Ca2Zr2O7 (Fd-3m), Ca migration by the vacancy mechanism, charge: 3, path: the easiest by ML-r2SCAN on a learned potential's paths => migration energy 1.5 eV
cubic InP (indium monophosphide) (F-43m), indium interstitial migration, ion charge: 3, path: the easiest by ML-r2SCAN on a learned potential's paths => migration energy 0.9 eV